Estimates from a network trained on simulations for real and hypothetical materials (not calculations):

[ML-r2SCAN] a-Hf0.46Si0.27Zr0.16Al0.11O1.46N0.32 (remark: a learned potential made the glass): static dielectric constant = 15.1
[ML-r2SCAN] YIn3 contact to Cd2SeTe(001): interface energy = -0.39 J/m²
[ML-r2SCAN+rVV10] Cu2SnTe3(010) [Imm2] grown on LaMg(110) [Pm-3m], fit 3 (remark: this method failed a lab check): work of separation = 1.91 J/m²
[ML-r2SCAN with hybrid band edges] 1L WS2 channel with an a-N0.6Ge0.4O2.3 dielectric (remark: a learned potential made the glass; this method failed a lab check): electron barrier = 0.85 eV